Every entry in this file is a machine-learned estimate of what the listed functional would return, not a calculated or measured result. Some random noise has been added.

Density functional theory with ML-predicted HSE06 puts the binding energy (separated minus paired, all defects neutral) for a complex of Be occupying one Ge site and interstitial Hf at nearest-neighbour separation in SiGe, ordered as zinc blende (the real alloy is random) at 1.9 eV.
Here the work of separation (relaxed, with the impurity staying on whichever surface gives the lower energy) for VC(001) (rock salt structure) covered first with B at an areal density of 2.6 nm^-2 and then with RuAl(110) (remark: not checked against measurements) is given by ML-predicted r2SCAN as 2.7 J/m².
Our ML-predicted r2SCAN estimate of the segregation energy for F at an interstitial site at the amorphous Al0.6Si0.4O1.7/Si(001) interface (remark: an idealized interface; a learned potential made the glass) is about -1.33 eV.
Going by ML-predicted r2SCAN, the minimum segregation energy (interface minus semiconductor interior, at the most favourable site) for the Pt3Si/SiGe(001) heterointerface hosting an interstitial N atom (remark: an idealized interface) should be -2.5 eV.
Note on Mo on the Zn sublattice next to an interstitial O atom in ZnSe (remark: all defects neutral): pair binding energy with ML-predicted HSE06 is 4.1 eV.
With the ML-predicted r2SCAN functional, the relaxed separation work for the Ag(111)/IrO2(110) (rutile structure) junction incorporating an amount of Cl equivalent to 0.89 ML (remark: not checked against measurements) works out to about 1.3 J/m2.
Checked the ML-predicted HSE06 pair binding energy for a single Na interstitial and substitutional Nb on neighbouring sites in germanium (remark: all defects neutral) and got 0.4 eV.
Q: What is the ML-predicted HSE06 pairwise binding energy for the Na_i defect and Ti on a host lattice site side by side in diamond (remark: all defects neutral)? A: about 2.78 eV.
With exchange and correlation described by ML-predicted r2SCAN, the relaxed work of adhesion for a film of Sn(100) on rock salt-type VC(001) with B impurities at 1.3e15 cm⁻² at the interface (remark: not checked against measurements) is about 0.6 J/m².
